These calculated values have been blurred a little, so none is exact

approximate HSE06 predicts that beryllium on the gallium site paired with substitutional silicon on the gallium sublattice in alpha-GaN has a pair binding energy for a Fermi level at the conduction band's bottom of 0.94 eV.
approximate HSE06 gives the Hf_Al-O_N pair in wurtzite AlN a fixed-charge binding energy (q = 0) of 1.44 eV.